Approximate values from a learned model for possibly hypothetical materials (not simulated directly).

Sr$_{5}$Ge$_{3}$/GaAs(001) Schottky contact; ML-r2SCAN; interfacial energy σ: -0.69 J m⁻²